Approximate values: calculated results with some random noise added.

For the c-BN(001)–TiC interface (remark: this method failed its lab check), the approximate r2SCAN with HSE06 band edges n-type Schottky barrier height is 1.94 eV.
As for the V_C-O_C complex in C (Fd-3m, no. 227), the (1−/2−) level's depth below the conduction band minimum with approximate hybrid DFT (HSE06) comes out at 0.33 eV.
If you need the valence-band edge of the film above that of the substrate for orthorhombic PdSe2(001) on cubic Ge(100), approximate r2SCAN+rVV10 with HSE06 band edges gives -0.77 eV.
In this work, the highest saddle-point energy for solute jumps for migration of the Si_Al–V_Al pair in wurtzite AlN (doubly negative) at the approximate DFT (r2SCAN) level is about 3.11 eV.
This section concerns Ga- or In-site Cd at the In0.25Ga0.75As-on-GaAs(001) interface (areal density 1.56 × 10¹⁴ cm⁻²), whose segregation energy from bulk GaAs in approximate DFT (r2SCAN) is -0.24 eV.
Going by approximate DFT (r2SCAN), the (1+/0) level relative to the valence band maximum for the La_Zr-Hf_Zr complex in monoclinic ZrO2 (P2_1/c, no. 14) (remark: the host may rearrange around Hf_Zr–La_Zr(+1)) should be about -0.3 eV.
The predicted binding energy of the complex (positive = bound) for neutral defects for the Si_Zr-Al_Zr complex in monoclinic ZrO2 (P2_1/c, no. 14), using approximate hybrid DFT (HSE06), is 1.31 eV.
Note that the approximate DFT (r2SCAN) E_rel (lowest found at r = 4.03 Å, q = -2, zero at the nearest pair) for the Y_Zr-N_O complex in HfZrO4 (Pc, no. 7, chemically ordered alloy) is -0.38 eV.
What does approximate DFT (r2SCAN) give for the diffusivity activation energy E_A of Si migration by the vacancy mechanism in Ru (P63/mmc, hcp, on Ru's site, paired with a vacancy of Ru)? about 3.7 eV.
Result for the H_i-C_O complex in cubic In2O3 (remark: the host may rearrange around C_O–H_i(+3)), approximate hybrid DFT (HSE06) level, metastable (4+/3+) level relative to the valence band maximum: 1.11 eV.
